Formula; Space group; Case; Functional; Remark; Result
amorphous 61.7La2O3·25.2Sc2O3·13.1MgO; -; -; ML-r²SCAN; a learned potential made the glass; formation energy E_f -3.35 eV atom⁻¹
AsOYZn; P4/nmm, No. 129; interchange of one Y atom and one Zn atom, charge: 0; ML-r²SCAN; -; energy required to interchange two atoms on nearby lattice sites 5.00 eV